Output of a DFT surrogate:

| formula | symmetry | system | theory | remark | result |
|---|---|---|---|---|---|
| tetragonal TiNbPdZn | No. 99 | (001)-oriented surface | ML-r2SCAN meta-GGA | - | WF 4.24 eV |
| Ti(0001) on MgSiN2(010) (β-NaFeO2 structure) | - | - | ML-r²SCAN+rVV10 with HSE06 band edges | - | Φ_Bn 2.35 eV |
| C34H22V6O14Zn4 | P-1 | - | ML-r²SCAN+rVV10 | - | valence-band hole effective mass 16.5 m_e |
| iridium containing dissolved palladium at 900 kelvin | - | - | ML-r2SCAN meta-GGA | - | grain-boundary segregation free energy ΔG_seg -0.33 eV |
| tetragonal Be2GeTiN4 | No. 82 | - | ML-r2SCAN meta-GGA | - | valence-band hole effective mass 1.19 m_e |
| Pb0.5Ca0.5SnO3/BaTiO3 heterojunction grown on Ba0.5Pb0.5TiO3(001) | - | - | an ML model of a dielectric-dependent hybrid + spin-orbit coupling | this method failed a lab check | barrier height for electrons going from Ca0.5Pb0.5SnO3 to BaTiO3 -0.75 eV |
| Hf2Ta2NbCr3O17 | Cmmm | - | ML-r²SCAN+U | - | bulk modulus K 232 GPa |
| tetragonal Ti4Si3Sb5 | No. 111 | - | ML-r2SCAN meta-GGA | - | predicted band-gap energy 0.00 eV |
| Ru3La in contact with a-SiO2 | - | - | ML-r2SCAN meta-GGA | a learned potential made the glass; this method failed a lab check | effective work function of the metal on the dielectric 3.24 eV |
| amorphous HfSiYZrON (12.7 at.% Hf, 11.1 at.% Si, 9.1 at.% Y, 6.8 at.% Zr, 30.7 at.% O and 29.5 at.% N) | - | - | ML-r²SCAN+rVV10 | a learned potential made the glass | formation energy per atom (E_form) -2.55 eV per atom |
| tetragonal Nd2NiO4 | No. 139 | - | ML-r²SCAN+U | - | conduction-band effective mass 0.53 m_e |
| monoclinic Ba2Ti4Se13 | No. 14 | Ti vacancy | ML-r²SCAN with HSE06 band edges | further charges may be stable | ε(+/0) − E_v 0.18 eV |